Surrogate-model predictions

film of L10 MnPt (110) on rhombohedral RbTmO2 (10-14) / estimated r2SCAN+rVV10 (remark: this method failed a lab check: work of separation) / separation work: 1.17 J m⁻²
film of bcc Li (111) on CsCl-type SmRh (100) / estimated r2SCAN+rVV10 / separation work: 2.47 J m⁻²
film of cubic HfW2 (110) on α-Ti3AlC2 (0001) / estimated r2SCAN+rVV10 / separation work: 4.54 J m⁻²
I4/mmm TiGa3(112) on Pm-3m TmAu(110) / estimated r2SCAN+rVV10 / separation work: 2.42 J m⁻²
film of tetragonal Hf3Si2 (111) on trigonal CaI2 (0001) / estimated r2SCAN+rVV10 (remark: this method failed a lab check: work of separation) / separation work: 0.31 J m⁻²
P4/mmm BaNb4O6(001) on F-43m GaAs(110) / estimated r2SCAN+rVV10 (remark: this method failed a lab check: work of separation) / separation work: 0.67 J m⁻²
film of hexagonal Hf5Al3N (10-11) on bcc W (111) / estimated r2SCAN+rVV10 / separation work: 4.51 J m⁻²
P-3m1 TiTe2(0001) on Pm-3m LaPd3(110) / estimated r2SCAN+rVV10 / separation work: 1.48 J m⁻²
Ta-terminated TaN (10−12) (tungsten carbide type)–Mg (0001) interface / estimated r2SCAN+rVV10 (remark: this method has passed no lab check, and failed one on pairs that react) / ideal work of separation (W_sep): 2.43 J m⁻²
Pnma Cr3C(010) on Pm-3m MgPd(110) / estimated r2SCAN+rVV10 / separation work: 3.61 J m⁻²
film of orthorhombic Ni3B (010) on β′-NbRu (110) / estimated r2SCAN+rVV10 / separation work: 5.24 J m⁻²
film of rock-salt NdS (100) on cubic RhSi (100) / estimated r2SCAN+rVV10 / separation work: 1.82 J m⁻²
film of cubic Ba3SnO (110) on D022 NbGa3 (112) / estimated r2SCAN+rVV10 / separation work: 1.09 J m⁻²
C49-type HfSi2 (111)–Rh (001) interface / estimated r2SCAN+rVV10 (remark: this method has passed no lab check, and failed one on pairs that react) / ideal work of separation (W_sep): 5.12 J m⁻²
film of hexagonal Be (10-11) on tetragonal TiAl (110) / estimated r2SCAN+rVV10 / separation work: 3.12 J m⁻²
film of orthorhombic BaPd (010) on orthorhombic Rb2ZnCl4 (010) / estimated r2SCAN+rVV10 (remark: this method failed a lab check: work of separation) / separation work: 0.23 J m⁻²
film of cubic BaNbO3 (111) on rhombohedral CdCl2 (0001) / estimated r2SCAN+rVV10 (remark: this method failed a lab check: work of separation) / separation work: 1.05 J m⁻²
P4/mmm FePt(100) on P213 RhSi(111) / estimated r2SCAN+rVV10 / separation work: 3.67 J m⁻²
film of monoclinic Pt3Si (11-1) on cubic ScPt3 (100) / estimated r2SCAN+rVV10 / separation work: 3.9 J m⁻²
I41/amd WB(112) on Immm V3B4(001) / estimated r2SCAN+rVV10 / separation work: 5.49 J m⁻²
B-terminated aluminium diboride-type YB2 (0001)–Pt (111) interface / estimated r2SCAN+rVV10 (remark: this method has passed no lab check, and failed one on pairs that react) / ideal work of separation (W_sep): 5 J m⁻²
film of bcc K (100) on hexagonal ScB2 (0001) / estimated r2SCAN+rVV10 / separation work: 1.72 J m⁻²
film of monoclinic NbTe2 (20-1) on cubic SrF2 (110) / estimated r2SCAN+rVV10 (remark: this method failed a lab check: work of separation) / separation work: 0.27 J m⁻²
film of trigonal Ge2Sb2Te5 (0001) on cubic C (111) / estimated r2SCAN+rVV10 / separation work: 1.5 J m⁻²